# ML estimates (not first-principles results)

ZnPdF6 in R-3, rhombohedral, substitutional Li impurity at the Zn site (Li_Zn) by ML-DD-RSH-CAM (remark: further charges may be stable) -> charge-state transition level (0/1-) referenced to the VBM 2.16 eV
stillwellite-type LaSiBO5 in P3_1, trigonal, substitutional Al impurity at the Si site (Al_Si) by ML-HSE06 (remark: further charges may be stable) -> charge-state transition level (0/1-) referenced to the VBM 0.80 eV
Tl2HfSe3 in P2_1/m, monoclinic, substitutional vanadium impurity at the Hf site by ML-HSE06 (remark: further charges may be stable) -> charge-state transition level (0/1-) referenced to the VBM 0.02 eV
V4Zn3Ge5P6O38 in P3_221, trigonal, Ge vacancy (Vac_Ge) by ML-r2SCAN with HSE06 band edges (remark: further charges may be stable) -> charge-state transition level (0/1-) referenced to the VBM 2.14 eV
Sr2BN2F in Pnma, orthorhombic, substitutional C impurity at the N site (C_N) by ML-HSE06 (remark: further charges may be stable) -> charge-state transition level (0/1-) referenced to the VBM 1.59 eV
Bi6SO12 in R-3, rhombohedral, substitutional N impurity at the O site (N_O) by ML-HSE06 (remark: further charges may be stable) -> charge-state transition level (0/1-) referenced to the VBM 1.13 eV
BaCaNb4O12 in P4/mmm, Ca vacancy by ML-r2SCAN with HSE06 band edges (remark: further charges may be stable) -> charge-state transition level (0/1-) referenced to the VBM 0.50 eV
CuYS2 in Pnma, no. 62, Mn substitutional on Y by ML-DD-RSH-CAM (remark: further charges may be stable) -> charge-state transition level (0/1-) referenced to the VBM 0.43 eV
nowackiite (Cu6Zn3As4S12), substitutional N impurity at the S site (N_S) by ML-r2SCAN with HSE06 band edges (remark: further charges may be stable) -> charge-state transition level (0/1-) referenced to the VBM 0.05 eV
K3TaTe4 in Pnma, Sb on Te's site by ML-r2SCAN+rVV10 with HSE06 band edges (remark: further charges may be stable) -> charge-state transition level (0/1-) referenced to the VBM 1.01 eV
Zn2GaS2As in Cmc2_1, orthorhombic, Zn vacancy (V_Zn) by ML-DD-RSH-CAM (remark: further charges may be stable) -> charge-state transition level (0/1-) referenced to the VBM 0.72 eV
Li4Ag2S5O10 in P-42m, tetragonal, S vacancy (V_S) by ML-DD-RSH-CAM (remark: further charges may be stable) -> charge-state transition level (0/1-) referenced to the VBM 3.73 eV
Tb3CuSnS7 in P6_3, hexagonal, substitutional P impurity at the S site (P_S) by ML-HSE06 (remark: further charges may be stable; 4f levels left out) -> charge-state transition level (0/1-) referenced to the VBM 0.95 eV
germanium dioxide in P4_2/mnm, tetragonal, substitutional C impurity at the O site (C_O) by ML-r2SCAN with HSE06 band edges (remark: further charges may be stable) -> charge-state transition level (0/1-) referenced to the VBM 2.23 eV
Cu2ZnSnSeS3 in P1, triclinic, substitutional Mn impurity at the Sn site (Mn_Sn) by ML-r2SCAN with HSE06 band edges (remark: further charges may be stable) -> charge-state transition level (0/1-) referenced to the VBM 0.55 eV
Ge2ON2 in Cmc2_1, orthorhombic, substitutional Ga impurity at the Ge site (Ga_Ge) by ML-r2SCAN with HSE06 band edges (remark: further charges may be stable) -> charge-state transition level (0/1-) referenced to the VBM 1.41 eV